Estimates, from a fitted model

# ML-estimated volume per atom [Å³]; ML-estimated Debye temperature θ_D [K]; ML-estimated energy of formation [eV/atom]; ML-estimated highest Raman-active frequency [cm⁻¹]; ML-estimated thermal conductivity λ [W/m·K]
La3PdIn11: 26, 210, -0.53, 168, 26
MnPtCl4: 23, 170, -1.04, 346, 2.7
La21Zn4Bi18: 33, 180, -1.03, 151, 1.2
Sr3ZrGe2O9: 13.9, 480, -3.02, 830, 2.8
Ba2GaSbO6: 13.1, 490, -2.55, 728, 5.7
KRe6Se8I3: 27, 130, -0.49, 322, 1.1
CuSbSe6S16O6F30: 18.0, 170, -1.38, 1036, 1.1
P2C6Cl15As3O10: 21, 180, -0.85, 1622, 1.5
Na4ZnP2: 26, 300, -0.50, 389, 2.3
KV(HO)2: 11.9, 420, -1.54, 2070, 2.5
KClC2N2: 20, 180, -0.21, 2122, 1.8
Os3Ba12I2O12: 23, 200, -2.43, 593, 1.1
GeAu (#51): 18.6, 180, -0.01, 208, 31
H5C9SClO2F4: 12.1, 230, -0.51, 3285, 1.6
BaCo4Ge2Sb10: 22, 290, -0.27, 265, 1.9
YAgTeS: 26, 210, -1.31, 275, 0.9